Surrogate-model predictions

According to surrogate hybrid DFT (HSE06), vacancy-assisted diffusion of substitutional oxygen on carbon sites in silicon carbide (F-43m) (3C, q = 0) has a migration barrier of 4.26 eV.
According to ML-predicted hybrid DFT (HSE06), diffusion of interstitial magnesium in zirconia (P42/nmc) (tetragonal, q = +2) has a migration barrier of 2.09 eV.